Surrogate-model predictions for possibly hypothetical materials

ML-r²SCAN run on Al5As2PSe3 (Pmm2) finished: IIR of the strongest band = 862 km/mol
ML-r2SCAN+U+rVV10 and HSE06 run on Fr2K9Fe4Bi6Cl41 (P63/mmc) finished: IIR of the strongest band = 1623 km/mol
ML-r²SCAN run on KNbCl6 (P42/mcm) finished: IIR of the strongest band = 872 km/mol
ML-r2SCAN+rVV10 and r2SCAN run on CsBi2Cl7 (P-1) finished: IIR of the strongest band = 393 km/mol
ML-r²SCAN run on Sb4Se5S (Pmn21) finished: IIR of the strongest band = 2094 km/mol
ML-r2SCAN+rVV10 and r2SCAN run on Ge8Se7S (P-1) finished: IIR of the strongest band = 1291 km/mol
ML-r2SCAN+rVV10 and r2SCAN run on NaAlSe2 (I-42d) finished: IIR of the strongest band = 420 km/mol
ML-r²SCAN run on RbYbO2 (R-3m) finished: IIR of the strongest band = 1687 km/mol
ML-r²SCAN run on Ag2AlBO4 (P-1) finished: IIR of the strongest band = 1353 km/mol
ML-r²SCAN run on Sc2WN4 (P43212) finished: IIR of the strongest band = 3166 km/mol
ML-r2SCAN+U and HSE06 run on Ca2MnO3 (Cmcm) finished: IIR of the strongest band = 954 km/mol
ML-r²SCAN run on AgAsH6 (P42/mcm) finished: IIR of the strongest band = 1119 km/mol
ML-r²SCAN run on Sn2NCl (Pnnm) finished: IIR of the strongest band = 1168 km/mol
ML-r²SCAN run on Cd4MgS5 (R3m) finished: IIR of the strongest band = 1083 km/mol
ML-r²SCAN run on Hf3Sc3TaO13 (Pbca) finished: IIR of the strongest band = 3028 km/mol
ML-r2SCAN+U and HSE06 run on KMnZrF7 (Cmcm) finished: IIR of the strongest band = 624 km/mol